Estimates for ideal, clean interfaces

monoclinic Pt$_3$Si(11$\bar{1}$)/hexagonal Ti$_2$AlN(0001) stack by ML-predicted r²SCAN+rVV10 => work of separation W$_{sep}$ 5.32 J/m^2
Cmcm FeAl6(100) on P6/mmm ScB2(10-11) by ML-predicted r²SCAN+rVV10 => work of separation W$_{sep}$ 2.63 J/m^2
tetragonal Sr$_2$Nb$_5$O$_9$(001)/tetragonal V$_3$S(110) stack by ML-predicted r²SCAN+rVV10 => work of separation W$_{sep}$ 1.98 J/m^2
trigonal Ti$_3$O(0001)/cubic HfRu(111) stack by ML-predicted r²SCAN+rVV10 => work of separation W$_{sep}$ 4.97 J/m^2
cubic Mo(110)/rhombohedral Sb(01$\bar{1}$5) stack by ML-predicted r²SCAN+rVV10 => work of separation W$_{sep}$ 2.47 J/m^2
hexagonal NbN(10$\bar{1}$1)/orthorhombic TlF$_3$(010) stack by ML-predicted r²SCAN+rVV10 (remark: this method failed a lab check: work of separation) => work of separation W$_{sep}$ 6.41 J/m^2
tetragonal WO$_3$(001)/cubic NaCl(100) stack by ML-predicted r²SCAN+rVV10 => work of separation W$_{sep}$ 0.23 J/m^2
cubic CsAu(110)/cubic C(111) stack by ML-predicted r²SCAN+rVV10 => work of separation W$_{sep}$ 0.8 J/m^2